Estimates for ideal, clean interfaces

| Compound | Theory | Remark | Work of separation [J/m²] |
|---|---|---|---|
| cubic SrTe(100)/orthorhombic BaCl₂(100) | surrogate r²SCAN+rVV10 | - | 0.62 |
| cubic GaP(100)/tetragonal CuBSe₂(101) | surrogate r²SCAN+rVV10 | - | 1.25 |
| I4/mmm Sr3Ti2O7(001) on P-3m1 AgScSe2(10-10) | surrogate r²SCAN+rVV10 | - | 0.44 |
| P4/nmm BaHBr(001) on Fm-3m NaF(100) | surrogate r²SCAN+rVV10 | - | 0.24 |
| orthorhombic Fe₃Al₂Si₄(010)/hexagonal Ti(101̄0) | surrogate r²SCAN+rVV10 | - | 4.17 |
| cubic Nb₃Ge(110)/cubic Bi₄Si₃O₁₂(110) | surrogate r²SCAN+rVV10 | this method failed a lab check: work of separation | 2.9 |
| orthorhombic SrN₆(001)/orthorhombic BiInO₃(110) | surrogate r²SCAN+rVV10 | - | 0.49 |
| orthorhombic LiB₃O₅(100)/tetragonal BaWO₄(101) | surrogate r²SCAN+rVV10 | - | 0.88 |
| cubic LiZnP(110)/tetragonal BaZrN₂(001) | surrogate r²SCAN+rVV10 | - | 0.72 |
| tetragonal SrNb₄O₆(001)/trigonal Ta₂C(011̄1) | surrogate r²SCAN+rVV10 | - | 1.99 |
| Fm-3m TiC(100) on P6/mmm BaAg5(10-10) | surrogate r²SCAN+rVV10 | - | 1.32 |
| orthorhombic Cu₃Al(001)/tetragonal Ba₂OTe(001) | surrogate r²SCAN+rVV10 | this method failed a lab check: work of separation | 0.75 |